Approximate values from a learned model for materials that may not exist (not calculations).

Mo<sub>2</sub>V<sub>2</sub>O<sub>11</sub> (C2/m, #12), (1 0 0) face
functional: ML-r2SCAN+U+rVV10
surface energy σ: 0.3 J m-2